Surrogate-model predictions

[ML-estimated HSE06] HfZrO4 (space group Pc), Cu_Hf-Ti_Hf pair, an ordered alloy (remark: shallow levels aren't counted): thermodynamic -3/-4 level above the valence band = 4.26 eV